Estimated by a model fitted to DFT

surrogate HSE06 run on zircon-type HfSiO4, yttrium in place of one silicon atom next to an extra, interstitial chlorine atom finished: pair binding energy at total charge +3 = 0.54 eV
estimated r2SCAN run on ZrO2, Ag interstitial, q = +1, tetragonal finished: migration barrier = 1.7 eV
ML-HSE06 run on zinc-blende ZnS, Be on Zn's site next to a vacancy of Zn (remark: shallow levels aren't counted) finished: energy of the -1/-2 transition below the conduction band bottom = 2.21 eV
surrogate HSE06 run on 3C-SiC, first-neighbour pair formed by P occupying one Si site and a vacant Si site (remark: shallow levels aren't counted) finished: transition level above valence band (0/-1) = 1.93 eV
estimated HSE06 run on germanium, nearest-neighbour configuration of B at a site normally held by Ge and Au at a site normally held by Ge finished: pair binding energy at total charge 0 = 0.04 eV
surrogate HSE06 run on α-quartz SiO2, nearest-neighbour pair of the Zr-on-Si substitution and Ba occupying one Si site finished: binding energy associated with Ba_Si(+2) + Zr_Si(0) → Ba_Si–Zr_Si(+2) = 0.84 eV
ML-estimated HSE06 run on diamond cubic Si in Fd-3m, Pt at a site normally held by Si next to an extra Si atom between lattice sites (remark: shallow levels aren't counted) finished: location of ε(+2/+1) above the valence band edge = 0.23 eV
estimated HSE06 run on α-Al2O3, Li substituting for Al in the first coordination shell of the Sr-on-Al substitution finished: association energy for Li_Al(+1) + Sr_Al(0) → Li_Al–Sr_Al(+1) = 1.85 eV
ML-estimated HSE06 run on HfZrO4 in Pc, Ti-on-Hf substitution directly beside the Na interstitial, an ordered alloy (remark: shallow levels aren't counted) finished: transition level below conduction band (+1/0) = 2.16 eV
estimated HSE06 run on hexagonal La2O3, nickel on the lanthanum site next to the oxygen vacancy finished: complex binding energy for total charge 0 = 0.83 eV
ML-r2SCAN run on ZnSe in F-43m, Co migration by the interstitial mechanism, zinc-blende, charge +3 finished: migration barrier = 0.93 eV
ML-HSE06 run on bixbyite In2O3, substitutional W on the In site and W substituting for In side by side (remark: shallow levels aren't counted) finished: thermodynamic charge transition level (+5/+4) from the valence band = 1.85 eV
ML-estimated DFT-HSE06 run on beta-Si3N4 in P63/m, interstitial Mn next to interstitial vanadium (V, which isn't a vacancy) (remark: shallow levels aren't counted) finished: transition level (+4/+3) above E_v = 0.94 eV
surrogate HSE06 run on quartz-type GeO2, I_O-Fe_i pair finished: complex binding energy with E_F at mid-gap = -0.6 eV
ML-estimated HSE06 run on zircon, ZrSiO4, Pt(i) [+2] finished: migration barrier = 1.09 eV
surrogate HSE06 run on hexagonal GaN, H at an interstitial site and one Li atom in an interstitial position on neighbouring sites finished: energy lowering upon pairing, H_i(+1) + Li_i(+1) → H_i–Li_i(+2) = -0.23 eV
ML-predicted HSE06 run on β-Ga2O3 in C2/m, substitutional Al on the Ga site immediately neighbouring the K-on-Ga substitution finished: pair binding energy at total charge 0 = 0.24 eV
ML-r2SCAN run on rhombohedral LiTaO3, N_O + V_O complex, q = -1 finished: rate-limiting migration barrier = 3.76 eV
estimated HSE06 run on rhombohedral LaAlO3, C on O's site next to interstitial O finished: binding energy of the pair in charge state +4 = 3 eV
ML-HSE06 run on rock-salt MgO, Ge_Mg-Re_Mg complex (remark: shallow levels aren't counted) finished: position of the +1/0 level above the VBM = 4.78 eV
estimated HSE06 run on monoclinic HfO2, nearest-neighbour configuration of the Ba_Hf substitutional defect and a single Se atom replacing O (remark: shallow levels aren't counted) finished: ε(+4/+2) − E_V = 1.37 eV
ML-predicted r2SCAN run on C in Fd-3m, diffusing Ag interstitials in the +1 charge state, diamond-cubic finished: rate-limiting migration barrier = 0.73 eV
surrogate HSE06 run on InGaZnO4 in P2/m, V_Zn-O_i pair, an ordered alloy (remark: shallow levels aren't counted) finished: ε(0/-1) referenced to the valence band edge = 1.58 eV
ML-HSE06 run on wurtzite AlN, As on N's site next to Si on N's site finished: binding energy of the pair in charge state -1 = 0.2 eV
ML-estimated HSE06 run on cubic BN, interstitial Fe directly beside Nb occupying one B site (remark: shallow levels aren't counted) finished: +4/+3 ionization level above the VBM = 0.49 eV
ML-estimated r2SCAN run on fluorite-type NiSi2, N_Si + V_Si complex finished: migration energy = 1.84 eV
ML-estimated HSE06 run on zinc-blende GaP, nearest-neighbour pair of substitutional O on the P site and F substituting for P finished: charge-neutral pair binding energy = 0.94 eV
estimated HSE06 run on B3 AlAs, Si atom occupying an Al site next to a Cl atom at an interstitial site (remark: shallow levels aren't counted) finished: transition level above valence band (+2/0) = 0.8 eV
ML-estimated HSE06 run on litharge-type SnO, Fe_i-Li_i complex finished: energy gain upon Fe_i(0) + Li_i(+1) → Fe_i–Li_i(+1) = 0.21 eV
ML-estimated HSE06 run on cubic Sc2O3 in Ia-3, F substituting for O with one S atom in place of a host O atom as its nearest neighbour finished: energy gain upon F_O(-1) + S_O(0) → F_O–S_O(-1) = 0.5 eV
surrogate HSE06 run on zinc-blende GaSb, interstitial carbon beside scandium substituting for gallium (remark: shallow levels aren't counted) finished: transition level above valence band (0/-2) = 0.68 eV
ML-estimated r2SCAN meta-GGA run on wurtzite BeO in P6₃mc, interstitial vanadium diffusion, 3+ charge state finished: migration barrier = 1.8 eV